## P-3m1 Li2CeP2(10-11) on P3221 SiO2(10-10)
ML-r2SCAN+rVV10 results
remark: this method failed a lab check
work of interfacial separation: 1.99 J/m²

## BaRuS<sub>3</sub> (110) [Pm-3m] with an orthorhombic TiSi (210) overlayer
ML-r2SCAN+rVV10 results
remark: this method failed a lab check
work of interfacial separation: 1.78 J/m²